# Values estimated by a neural network for possibly hypothetical materials (not first-principles results)

* Bi1 Ni4 Sb6 Ta1 Ti24 in P-3m1: ML-LDA bulk elastic modulus 143 GPa
* RbCdPO4 in P21/m: ML-HSEsol formation energy per atom -2.11 eV atom⁻¹
* Ba1 O7 U2 in I4/mmm: ML-r2SCAN+U formation energy per atom -3.31 eV atom⁻¹
* La4RhN2Te2 in C2/m: ML-r2SCAN+rVV10 formation energy per atom -1.56 eV atom⁻¹
* Sb3AsS6 in Cmc21: ML-HSE06 electronic part of the relative permittivity (εel) 8.1
* Al5 Cu1 Se8 in P-42m: ML-r2SCAN formation energy per atom -0.91 eV atom⁻¹
* C4H10Cl3N2O2U (1 0 1) in P-1, from the bulk band edges: ML-HSE06 ionisation energy 6.99 eV
* As2 K3 Lu1 O8 in P-3m1: ML-r2SCAN+rVV10 hole effective mass mp* 5.2 m_e
* Ca4 Cl1 I1 La1 Ru2 in I4/mcm: ML-r2SCAN bulk elastic modulus 39.2 GPa
* amorphous Ga52Tb48 oxynitride with 38% N: an ML model of a learned potential ρ_mass 5.45 g/cm^3
* Si6H15F4NO in P-1: ML-r2SCAN+rVV10 hole effective mass mp* 5.4 m_e
* Ba1 Co1 Na2 O8 V2 in P-3: ML-r2SCAN, with HSE06's ε∞ static dielectric constant κ 11.5